Output of a DFT surrogate for materials that may not exist (not simulated directly)

[ML-r²SCAN+rVV10 with HSE06 band edges] P63/mmc Cr2AlC(10-10) on F-43m SiC(110) (remark: this method failed a lab check): n-SBH = 0.6 eV
[ML-r²SCAN+rVV10 with HSE06 band edges] I4/mmm In(101) on I4/mmm SrO2(001) (remark: this method failed a lab check): n-SBH = 2.6 eV
[ML-r²SCAN+rVV10 with HSE06 band edges] Cmcm CaAg(010) on Pnma K2SO4(001) (remark: this method failed a lab check): n-SBH = 1.1 eV
[ML-r²SCAN+rVV10 with HSE06 band edges] trigonal SrMg2As2(0001) contacted by tetragonal ZrH2(101), coincidence cell 3 (remark: this method failed a lab check): n-SBH = 0.5 eV
[ML-r²SCAN+rVV10 with HSE06 band edges] orthorhombic Ag2SeO4(011) contacted by body-centered tetragonal In(001), coincidence cell 2 (remark: this method failed a lab check): n-SBH = 0.2 eV
[ML-r²SCAN+rVV10 with HSE06 band edges] I4/mcm Ta2B(101) on C2/c Bi2Se3O10(110) (remark: this method failed a lab check): n-SBH = 1.6 eV
[ML-r²SCAN+rVV10 with HSE06 band edges] Fm-3m Au(100) on Pnna BiTaO4(010) (remark: this method failed a lab check): n-SBH = 2.5 eV
[ML-r²SCAN+rVV10 with HSE06 band edges] I4/mmm In(101) on Fm-3m SrO(100) (remark: this method failed a lab check): n-SBH = 1.7 eV
[ML-r²SCAN+rVV10 with HSE06 band edges] rhombohedral LaCuO2(01-12) contacted by bcc W(111) (remark: this method failed a lab check): n-SBH = 1.4 eV
[ML-r²SCAN+rVV10 with HSE06 band edges] Fm-3m ScS(100) on P42/mbc SeO2(100) (remark: this method failed a lab check): n-SBH = 1.7 eV
[ML-r²SCAN+rVV10 with HSE06 band edges] rhombohedral KPrTe2(10-14) contacted by cubic TaIr3(110) (remark: this method failed a lab check; 4f levels left out): n-SBH = 0.6 eV
[ML-r²SCAN+rVV10 with HSE06 band edges] tetragonal SnF4(001) contacted by fluorite-type NiSi2(110) (remark: this method failed a lab check): n-SBH = 0.1 eV
[ML-r²SCAN+rVV10 with HSE06 band edges] α-ThSiO4(100) contacted by cubic HfW2(111) (remark: this method failed a lab check): n-SBH = 2.1 eV
[ML-r²SCAN+rVV10 with HSE06 band edges] trigonal SiO2(10-10) contacted by hexagonal TiB2(10-12) (remark: this method failed a lab check): n-SBH = 3.1 eV
[ML-r²SCAN+rVV10 with HSE06 band edges] tetragonal Ba3TiS5(001) contacted by rock-salt ThP(100) (remark: this method failed a lab check): n-SBH = 0.3 eV
[ML-r²SCAN+rVV10 with HSE06 band edges] rock-salt MgO(100) contacted by hexagonal MgB2(10-11), coincidence cell 2 (remark: this method failed a lab check): n-SBH = 2.4 eV
[ML-r²SCAN+rVV10 with HSE06 band edges] hexagonal MoSe2(0001) contacted by tetragonal TaAs(001) (remark: this method failed a lab check): n-SBH = 0.6 eV
[ML-r²SCAN+rVV10 with HSE06 band edges] orthorhombic Ca2Ge(011) contacted by cubic MgAg(110) (remark: this method failed a lab check): n-SBH = 0.5 eV
[ML-r²SCAN+rVV10 with HSE06 band edges] P-31c Ti3O(0001) on F-43m GaAs(100) (remark: this method failed a lab check): n-SBH = 0.9 eV
[ML-r²SCAN+rVV10 with HSE06 band edges] cubic Lu2O3(110) contacted by monoclinic TaSb2(10-1) (remark: this method failed a lab check): n-SBH = 2.7 eV
[ML-r²SCAN+rVV10 with HSE06 band edges] InSe(0001) [P-6m2] contacted by AlB2-type YSi2(10-11) (remark: this method failed a lab check): n-SBH = -0.3 eV
[ML-r²SCAN+rVV10 with HSE06 band edges] Fm-3m TiN(100) on C2/c ZnSiO3(110), fit 2 (remark: this method failed a lab check): n-SBH = 1.3 eV
[ML-r²SCAN+rVV10 with HSE06 band edges] cubic BP(111)B contacted by fcc Cu(111) (remark: this method failed a lab check): n-SBH = 1.2 eV
[ML-r²SCAN+rVV10 with HSE06 band edges] C2/m CuAl(001) on Pnna BiNbO4(010) (remark: this method failed a lab check): n-SBH = 1.2 eV